Estimated by a model fitted to DFT

formula	space group	case	functional	remark	result
monoclinic HfO2	P21/c	B on Hf's site next to Nb on Hf's site	ML-predicted HSE06 hybrid DFT	-	binding energy (positive if they attract) (B_Hf(-1) + Nb_Hf(0) → B_Hf–Nb_Hf(-1)) 0.23 eV
α-Al2O3	R-3c	Al on O's site next to Na on Al's site	surrogate HSE06 hybrid DFT	shallow levels aren't counted	transition level above valence band (-2/-3) 6.07 eV
β-gallia	-	molybdenum substitutional on gallium next to a molybdenum substitutional on gallium	ML-HSE06 hybrid DFT	shallow levels aren't counted	transition level below conduction band (+3/+2) 2.47 eV
monoclinic zirconium oxide	P21/c	beryllium substitutional on zirconium next to a tin substitutional on zirconium	ML-predicted HSE06 hybrid DFT	-	binding energy (positive if they attract) (Be_Zr(-2) + Sn_Zr(-2) → Be_Zr–Sn_Zr(-4)) -0.11 eV
4H-SiC	P63mc	F on C's site next to S on C's site	ML-predicted HSE06 hybrid DFT	-	binding energy (positive if they attract) (between neutral defects) 1.71 eV
bixbyite indium sesquioxide	Ia-3	silver substitutional on indium next to fluorine at an interstitial site	ML-HSE06 hybrid DFT	-	binding energy (positive if they attract) (between neutral defects) 0.58 eV
wurtzite zinc(II) oxide	P63mc	indium substitutional on zinc next to fluorine at an interstitial site	ML-HSE06 hybrid DFT	-	binding energy (positive if they attract) (Fermi level at the valence band's top) -0.15 eV
wurtzite gallium(III) nitride	-	lanthanum substitutional on gallium next to a silicon substitutional on nitrogen	ML-predicted HSE06 hybrid DFT	shallow levels aren't counted	transition level above valence band (+1/0) 1.33 eV
BN	F-43m	Al on B's site next to F on N's site	ML-HSE06 hybrid DFT	-	binding energy (positive if they attract) (between neutral defects) 1.25 eV
tetragonal strontium titanium oxide	-	molybdenum substitutional on strontium next to a tin substitutional on strontium	ML-HSE06 hybrid DFT	-	binding energy (positive if they attract) (Mo_Sr(0) + Sn_Sr(0) → Mo_Sr–Sn_Sr(0)) 0.26 eV
wurtzite aluminum nitride	P63mc	scandium substitutional on aluminum next to a tin substitutional on aluminum	ML-predicted HSE06 hybrid DFT	-	binding energy (positive if they attract) (Sc_Al(0) + Sn_Al(+1) → Sc_Al–Sn_Al(+1)) -0.02 eV